Rough figures, taken from calculations and perturbed at random.

Applied to the Nb–O complex (Nb_Mo–O_S) in 2H-moly disulfide, approximate DFT-HSE06 gives the binding energy (positive if they attract) (Fermi level at the conduction band's bottom) as 0.3 eV.
As for VNi3 on Ge(111) (remark: this method failed its lab check), the electron barrier with approximate r2SCAN with HSE06 band edges comes out at about 0.6 eV.
The solute-vacancy binding energy (positive if they attract) that approximate DFT-r2SCAN assigns to Au-vacancy-assisted migration of Au-site Pd in fcc gold (Fm3̄m) is about 0.0 eV.
Our approximate DFT-HSE06 estimate of the binding energy (positive if they attract) (between neutral defects) for the Hf–H complex (Hf_In–Hᵢ) in indium gallium zinc oxide (InGaZnO₄) (P2/m, alloy with ordered site occupancy) is about 0.35 eV.
With exchange and correlation described by approximate DFT-r2SCAN, the shift of the band offsets (Si0.5Ge0.5 less Si) for substitutional Pb on Ge or Si sites at the Si₀.₅Ge₀.₅/Si(110) interface (1.19·10¹⁴ at./cm²) (remark: the alloy is an ordered stand-in) is -0.01 eV.
In the case of Se migration by the vacancy mechanism in SiC (P63mc, 4H, on Si's site, paired with a vacancy of Si, charge -2), the migration barrier (within the (0 0 1) plane) from approximate DFT-HSE06 is about 5.7 eV.
For the migration barrier (in all three dimensions) of Mo migration by the interstitial mechanism in AlAs (F-43m, zinc-blende, charge 0) (remark: At the highest saddle the closed shell isn't the lowest electronic state; If the spin changes on the way, to 4 unpaired electrons, the barrier in r2SCAN could be as low as 2.25 eV; If the spin changes on the way, to 4 unpaired electrons, the barrier in HSE06 could be as low as 2.22 eV; If the spin changes on the way, to 2 unpaired electrons, the barrier in r2SCAN in the smaller cell could be as low as 2.72 eV), approximate DFT-r2SCAN yields about 3.30 eV.
With the approximate DFT-HSE06 functional, the binding energy (positive if they attract) (between neutral defects) for the Sc–vacancy complex (Sc_Ga–V_N) in alpha-gallium mononitride works out to about 0.2 eV.
